ML estimates (not calculations):

According to ML-r2SCAN with HSE06 band edges, the V<sub>2</sub>AlC/InGaAs<sub>2</sub>(001) interface (remark: this method failed a lab check) has an E<sub>c</sub> − E<sub>F</sub> at the interface of -0.2 eV.
According to ML-r2SCAN, the (3-2-12) surface of rhombohedral intermetallic Hf<sub>4</sub>Zn<sub>3</sub>Co<sub>4</sub>Hg<sub>2</sub> (No. 148) has a surface energy σ of 1.6 J m-2.
According to ML-r2SCAN, monoclinic MgZr<sub>3</sub>N (magnesium zirconium nitride) (No. 12) has an average linear thermal expansion coefficient at 300 K of 8 ×10⁻⁶ K⁻¹.
According to ML-r2SCAN, rhombohedral Ta<sub>8</sub>C<sub>5</sub>N<sub>3</sub> (No. 166) (remark: without LO-TO splitting) has an ω<sub>max</sub>(Γ) of 678 cm-1.
According to ML-r2SCAN with HSE06's shift, amorphous B51S27Te22 (remark: a learned potential made the glass; this method failed a lab check) has a predicted band gap energy by the Tauc method of 1.9 eV.
According to ML-HSE06, orthorhombic Ti<sub>2</sub>WO<sub>6</sub> (titanium tungsten oxide) (No. 65) has a shear modulus μ of 114 GPa.
At the ML model of a dielectric-dependent hybrid with spin–orbit coupling level, β-Al1.25In0.5Ga0.25O3/β-Al0.75In0.5Ga0.75O3 on β-Al0.25In0.25Ga1.5O3(010) (remark: this method failed a lab check) shows a valence band lineup (β-Al<sub>1.25</sub>In<sub>0.5</sub>Ga<sub>0.25</sub>O<sub>3</sub> measured from β-Al<sub>0.75</sub>In<sub>0.5</sub>Ga<sub>0.75</sub>O<sub>3</sub>) of -0.2 eV.
At the ML-r2SCAN level, orthorhombic intermetallic NbMnCr (No. 62) shows a plasma frequency ω<sub>p</sub> of 2.2 eV.
At the ML-r2SCAN+rVV10 level, cubic V<sub>2</sub>O<sub>5</sub> (vanadia) (No. 205) shows a predicted VBM–CBM gap of 2.2 eV.
According to ML-r2SCAN, cubic intermetallic ScNiZn<sub>3</sub> (No. 221) has an E<sub>f</sub> of -0.3 eV per atom.
According to ML-r2SCAN, LaSc3Ga10Rh4 (Pc) has a shear modulus μ of 51 GPa.
According to ML-r2SCAN+rVV10, bilayer V4Co2PdS12 (remark: this method failed a lab check) has a W<sub>sep</sub> of 0.37 J m-2.
According to ML-PBEsol with spin–orbit coupling, monoclinic intermetallic Ca<sub>2</sub>Hf<sub>3</sub>Sc<sub>6</sub>Sn (No. 6) has an electrical resistivity at 300 K of 146 uOhm cm.
At the ML-r2SCAN+U level, triclinic LiCrV(P<sub>2</sub>O<sub>7</sub>)<sub>2</sub> (No. 1) shows a shear modulus μ of 51 GPa.
At the ML-r2SCAN level, monoclinic SrCaGeS<sub>4</sub> (No. 11) shows a predicted VBM–CBM gap of 2.7 eV.
At the ML-r2SCAN level, trigonal Cs<sub>3</sub>Cd<sub>2</sub>SnF<sub>9</sub> (cesium cadmium tin fluoride) (No. 164) shows a shear modulus μ of 21 GPa.
At the ML-rev-vdW-DF2 level, orthorhombic ScS<sub>3</sub> (scandium sulfide) (No. 63) shows an E<sub>f</sub> of -1.2 eV per atom.
According to ML-r2SCAN, a dilute Ti solute in Mn (P4132) has a solution enthalpy referenced to the pure solute element of -0.2 eV.
According to ML-r2SCAN+rVV10, amorphous Ti<sub>22.4</sub>Y<sub>9.7</sub>Ge<sub>6.6</sub>O<sub>39.3</sub>N<sub>22.1</sub> (remark: a learned potential made the glass) has a density ρ of 4.6 g/cm3.
According to ML-r2SCAN+rVV10, triclinic Sb<sub>2</sub>SiS<sub>5</sub> (No. 1) has a hole effective mass m<sub>h</sub>* of 1.5 m_0.
At the ML model of a learned potential level, amorphous GaSiSe (atomic ratio Ga:Si:Se = 8:20:72) shows a density ρ of 3.5 g/cm3.
According to ML-GW (G0W0@r2SCAN), cubic ScAl<sub>3</sub>P<sub>4</sub> (scandium aluminum phosphide) (No. 215) has a predicted VBM–CBM gap of 2.7 eV.
According to ML-r2SCAN+U, CrNbO5 (P21/c) (at 300 K) has a lattice thermal conductivity κ<sub>l</sub> in the absence of isotopic disorder of 4 W/(m K).
At the ML-r2SCAN on a learned potential's paths level, migration of the O vacancy in hexagonal SrSc<sub>12</sub>O<sub>19</sub> (strontium scandium oxide) (No. 194) (ion charge: -2, path: the easiest) shows a diffusion barrier of 0.9 eV.
At the ML-r2SCAN level, cubic GdMn<sub>4</sub>As<sub>12</sub> (gadolinium manganese arsenide) (No. 204) shows a predicted VBM–CBM gap of 0.0 eV.
According to ML-r2SCAN with HSE06 band edges, Nb<sub>Sn</sub> in rhombohedral SrSnF<sub>6</sub> (strontium tin fluoride) (No. 148) (remark: further charges may be stable) has a trap level E<sub>t</sub> − E<sub>v</sub> (0/-) of 7.6 eV.
At the ML-r2SCAN level, hexagonal MgCrC<sub>2</sub> (magnesium chromium carbide) (No. 191) shows a shear modulus μ of 94 GPa.
At the ML-r2SCAN with HSE06 band edges level, ZrRuSi on AlN(000-1) (remark: this method failed a lab check) shows an E<sub>c</sub> − E<sub>F</sub> at the interface of 2.4 eV.
At the ML-r2SCAN+rVV10 level, amorphous Bi32Sb17In51 (remark: a learned potential made the glass) shows a formation energy of 0.0 eV per atom.
According to ML-r2SCAN+rVV10, rhombohedral ScSiO<sub>3</sub> (No. 148) has a hole effective mass m<sub>h</sub>* of 1.4 m_0.
According to ML-r2SCAN with hybrid band edges, amorphous PSmO4 on GaN (remark: a learned potential made the glass; this method failed a lab check; 4f levels left out) has a conduction band offset (PSmO<sub>4</sub> minus GaN) of 3.3 eV.
At the ML-r2SCAN+rVV10 level, Pnma GeSe(001) on Fm-3m NaCl(100), fit 2 (remark: this method failed a lab check) shows an ideal work of separation of 0.2 J m-2.